Properties predicted by machine learning for possibly hypothetical materials (not first-principles results)

We ran ML-r2SCAN on a (100)-oriented ScWN3 surface in Pna21 and found that its ionization energy is 5.89 eV. When a (10-10)-oriented Al3O3N surface in R-3m is calculated with ML-r²SCAN+rVV10, the ionization energy is 6.12 eV. We ran ML-r2SCAN on a (012)-oriented Ba12HgPt5O18 surface in P-1 and found that its ionization energy is 2.41 eV. When a (001)-oriented RbAuH3 surface in I4/mmm is calculated with ML-r2SCAN, the ionization energy is 4.41 eV. When the (110) facet of BBN (BaBi2Nb2O9) in Cmc21 is calculated with ML-r2SCAN, the ionization energy is 6.19 eV. We ran ML-r²SCAN+rVV10 on a (010)-oriented Sc6Sb12As6S17 surface in C222 and found that its ionization energy is 4.92 eV. We ran ML-r2SCAN on a (001)-oriented SmWO4Cl surface in C2/m (remark: 4f levels left out) and found that its ionization energy is 8.54 eV. When the (100) surface of AlGaGe2AsP in C2/m is calculated with ML-r²SCAN+rVV10, the ionization energy is 4.98 eV. When a (1-11)-oriented YHXeBrCl3 surface in P-1 is calculated with ML-r²SCAN+D4, the ionization energy is 7.42 eV. We ran ML-r²SCAN+rVV10 on a (010)-oriented Cs2SnS3 surface in Cc and found that its ionization energy is 4.57 eV. When a (010)-oriented K4Rb2Be3Sn3O12 surface in P-1 is calculated with ML-r2SCAN, the ionization energy is 4.03 eV. We ran ML-r2SCAN on a (10-11)-oriented Na2ZnTe2 surface in P-3m1 and found that its ionization energy is 4.50 eV. When the (100) surface of MnFeO3 in C2/c is calculated with ML-r2SCAN, the ionization energy is 4.76 eV. We ran ML-r²SCAN+rVV10 on the (01-12) surface of Ca2P2Se6 in R-3 and found that its ionization energy is 5.90 eV. We ran ML-r²SCAN+rVV10 on the (010) surface of PF3 in P-1 and found that its ionization energy is 7.71 eV. When a (131)-oriented Tl2MoO6 surface in Aea2 is calculated with ML-r2SCAN, the ionization energy is 7.17 eV. We ran ML-r2SCAN on a (100)-oriented LiBeNa5V2S8 surface in P2/m and found that its ionization energy is 4.18 eV. When the (130) surface of ScY3Hf3N8 in Cmc21 is calculated with ML-r2SCAN, the ionization energy is 3.50 eV. When a (010)-oriented Ta8YN15 surface in C2/m is calculated with ML-r2SCAN, the ionization energy is 4.80 eV. We ran ML-vdW-DF-cx on the (001) facet of thorium triselenide (ThSe3) in P21/m and found that its ionization energy is 6.24 eV. We ran ML-r2SCAN on a (001)-oriented Zn2Si2As3P surface in C2 and found that its ionization energy is 5.08 eV. When the (101) surface of Ba2ScAlO5 in I4/mcm is calculated with ML-r2SCAN, the ionization energy is 4.60 eV. We ran ML-r²SCAN+rVV10 on the (10-17) surface of MgMnSc4S8 in R3m and found that its ionization energy is 5.53 eV. We ran ML-r2SCAN on a (001)-oriented TlSiGeTeS3 surface in R-3 and found that its ionization energy is 5.22 eV. We ran ML-r²SCAN+rVV10 on the (114) surface of CsRbO6 in I4/mcm and found that its ionization energy is 4.58 eV. We ran ML-r2SCAN on the (100) surface of Ba2Ni(PO4)2 in P21/c and found that its ionization energy is 5.01 eV. When a (110)-oriented CsNaOsO4 surface in I-4 is calculated with ML-r2SCAN, the ionization energy is 4.12 eV. We ran ML-r2SCAN on a (10-10)-oriented Rb2TiHf3O9 surface in P63/m and found that its ionization energy is 5.49 eV. We ran ML-r2SCAN on the (510) surface of Li10Mg3Zn7N10 in C222 and found that its ionization energy is 3.53 eV. We ran ML-r2SCAN on the (110) facet of disodium trisilicate (Na2Si3O7) in P-421m and found that its ionization energy is 5.70 eV. We ran ML-r2SCAN on a (105)-oriented LiPuOTe surface in P4/nmm and found that its ionization energy is 3.33 eV. We ran ML-r2SCAN on a (111)-oriented Na2PtO3 surface in C2/c and found that its ionization energy is 3.80 eV.